Source of all values: a machine-learned model estimating the named method's output, not calculations or measurements. Some random noise has been added.

For reference, the surrogate HSE06 defect-pair binding energy for N substituting for Si next to Bi on the Ge sublattice in SiGe, ordered as zinc blende (the real alloy is random) (remark: all defects neutral) is 1.5 eV.
For reference, the surrogate r2SCAN dopant segregation energy (best interface site relative to the semiconductor interior, negative if the interface is preferred) for Te on the Ge sublattice at the Ge(001) face beneath a layer of GdSi (FeB type) (remark: an idealized interface) is -4.1 eV.
Going by surrogate HSE06, the binding energy (neutral pair relative to its separate neutral parts, positive if bound) for a complex of Re substituting for Ga and a single Zr interstitial at nearest-neighbour separation in GaSb (F-43m) should be 1.6 eV.
For reference, the surrogate HSE06 binding energy (drop in energy from two distant neutral defects to one neutral pair) for Ge (Fd-3m) containing Cl at a site normally held by Ge and one Cu atom in place of a host Ge atom as nearest neighbours is 1.6 eV.
Surrogate HSE06 predicts the defect-defect binding energy for F occupying one Si site immediately neighbouring an interstitial Ag atom in SiGe (F-43m) (remark: all defects neutral) to be about 2.4 eV.
The surrogate r2SCAN+rVV10 relaxed work of separation (impurity left on the energetically preferred surface) for LaInO3(010) (orthorhombic perovskite structure) covered first with 1.1e15 Cr atoms per square centimetre and then with Ag(111) (remark: this method failed a lab check: a work of adhesion's change between two substrates) is 1.9 J/m2.
The short answer is that the surrogate r2SCAN best-site segregation energy for interstitial Zr sitting between the CuAl (relaxed from COD 9017528) film and the Si(111) surface (remark: an idealized interface) is -2.54 eV.
For one B atom in an interstitial position trapped by a cluster of one Ga substituted next to a vacancy in Si, the surrogate HSE06 interstitial binding energy (relative to the existing neutral cluster and a distant neutral interstitial, positive if bound) is 6.7 eV.
If surrogate r2SCAN is used for the Sb(0001)/Co2Si-type Ni2Si(100) boundary decorated with 9.3 atoms of H per square nanometre (remark: not checked against measurements), the resulting interfacial work of separation is about 0.4 J/m2.
Note on one Sc atom in an interstitial position attached to a vacant site bordered by one Zn in substitutional positions in Si (remark: all defects neutral): interstitial trapping energy with surrogate HSE06 is about 3.1 eV.
The surrogate r2SCAN value of the work of separation (relaxed separated slabs minus the joined interface, per unit area, with the impurity on its preferred side) for the Rh(111)/MgF2(101) (rutile structure) boundary decorated with 1.4e15 atoms/cm² of F (remark: not checked against measurements) is 0.1 J/m2.
In the case of Be occupying one Si site located at the Si(001)/TiAl3 boundary (remark: an idealized interface), the bulk-to-interface segregation energy from surrogate r2SCAN is -1.8 eV.
Within surrogate r2SCAN, the interfacial work of separation for Bi(0001) in contact with Sc-ended aluminium diboride-type ScB2(0001) across an interface containing an amount of H equivalent to 1.57 ML (remark: not checked against measurements) comes to about 0.4 J/m².
For the neutral-state binding energy for the nearest-neighbour pair of Pt substituting for Al and an extra Cu atom between lattice sites in α-Al2O3, the surrogate HSE06 value is about 0.91 eV.
The table lists the surrogate r2SCAN bulk-to-interface segregation energy for one Al atom in place of a host Si atom at the interface that Si(001) forms with amorphous Ga2O3 (remark: an idealized interface; a learned potential made the glass) as -0.77 eV.
Q: What is the surrogate r2SCAN film-substrate work of separation (including relaxation, with the impurity remaining on the surface where it is more stable) for Ag(111) on B-ended aluminium diboride-type HfB2(0001) with H at a dose of 5.0e14 cm^-2 between them (remark: not checked against measurements)? A: 1.3 J/m2.
With the surrogate r2SCAN functional, the interfacial dopant segregation energy for the Pt interstitial where Re2P (relaxed from COD 9009204) meets Si(001) (remark: an idealized interface) works out to about -2.4 eV.
